Within ML-HSE06+D3, triclinic ScTaAl$_{2}$TeO$_{10}$ (P1) is found to have a predicted bandgap energy of 4.7 eV. Within ML-HSE06, orthorhombic Sr$_{11}$InP$_{9}$ (Iba2) is found to have a predicted bandgap energy of 2.0 eV.